Task: estimate the ML-r²SCAN+rVV10 result for LiRaAl3N4 [I41/a].
Answer: predicted energy gap 3.0 eV

Task: estimate the ML-DFT-r2SCAN result for Ti4MnIn2Ga [P4/mmm].
Answer: predicted energy gap 0.0 eV